Learned estimates of DFT results for known or invented materials (not first-principles results):

ML-r2SCAN run on Lu4Ge2PdO14 in P2_1/c, No. 14, (100) facet, from the bulk band edges finished: ionization potential = 6.82 eV
ML-HSE06 run on LiMn4Te6 in R-3m, No. 166 finished: predicted band gap = 0.00 eV
ML-r2SCAN run on LiSr3TaO6 in R-3c, No. 167, (11-20) facet, from the bulk band edges finished: ionization potential = 3.79 eV
ML-r2SCAN run on a-SiO2/a-HfO2 (oxide layer: 75% Sc + 25% Rb) (remark: a learned potential made the glass; this method failed a lab check; the HfO2 is largely crystalline) finished: threshold shift = -0.677 V
ML-r2SCAN run on Mg2AlAsN4 in P1, No. 1 finished: electronic permittivity = 4.40
ML-r2SCAN run on crystalline Ti3AlC4 on amorphous HfO2 (remark: a learned potential made the glass; this method failed a lab check) finished: effective work function = 3.52 eV
ML-r2SCAN run on MgC2O2N2 in R-3c, No. 167 (remark: without LO-TO splitting) finished: highest zone-center phonon = 1841 cm-1
ML-RPBE run on Sc6Zn5Ru in Cmmm, No. 65, (010) facet finished: adsorption energy of NH2 by RPBE = -1.28 eV
ML-r2SCAN+U run on CsMn4O8 in C2/m, No. 12 finished: hole mass = 2.62 m_e
ML-HSE06 + SOC run on GaAs/ZnS0.625Te0.375 on ZnSe(001) (remark: this method failed a lab check) finished: hole barrier from the first layer into the second = 0.46 eV
ML-r2SCAN run on Ti2SnO6 in Pbcn, No. 60, neutral O vacancy, μ_O at the O-rich limit finished: formation energy = 4.34 eV
ML-r2SCAN+rVV10 run on ScPt(110) (Pm-3m)/In2O3(110) (Ia-3) (remark: this method failed a lab check) finished: work of separation = 2.91 J/m²
ML-r2SCAN run on CaZnHf2N4 in Cmcm, No. 63, 300 K finished: isotopically pure lattice thermal conductivity = 5.0 W/(m K)
ML-G0W0 with spin-orbit coupling run on Sr2CaTi3O9 in P4/mmm, No. 123 finished: predicted band gap = 3.55 eV
ML-r2SCAN run on SrZn2Y6O12 in P-6, No. 174 finished: mean lattice thermal conductivity with one isotope of each element at 300 K by the Boltzmann equation in r2SCAN = 2.39 W/(m K)
ML-r2SCAN+rVV10 run on Zr4AsTe5 in C2/m, No. 12 finished: bulk modulus = 56 GPa
ML-r2SCAN+rVV10 run on amorphous La55Si34Fe11 oxide (remark: a learned potential made the glass) finished: formation energy = -3.41 eV/atom
ML-HSE06 run on CuIn3P2S2 in Fmm2, No. 42 finished: electronic permittivity = 8.01
ML-r2SCAN+rVV10 with HSE06 band edges run on Ba3P4(110) (Fdd2)/Ba3Nb2O8(01-12) (R-3m) interface finished: valence offset (film less substrate) = 3.83 eV
ML-r2SCAN run on vanadium digermanide (VGe2) in P6_422, No. 181, neutral vanadium vacancy, μ_V at the V-rich limit finished: formation energy = 2.05 eV
ML-r2SCAN run on Mg2Mn3Ni4Ir in P63/mmc finished: bulk modulus = 129 GPa
ML-r2SCAN run on BeHf on amorphous SiO2 (remark: a learned potential made the glass) finished: unrelaxed work of separation = 3.09 J/m²
ML-r2SCAN run on Mg6AuBi2 in P-62m, No. 189, neutral Bi vacancy, μ_Bi at the Bi-rich limit finished: formation energy = 1.79 eV
ML-r2SCAN with hybrid band edges run on interface between a-AlGaO3 and SiGe (remark: a learned potential made the glass; this method failed a lab check) finished: electron barrier = 0.64 eV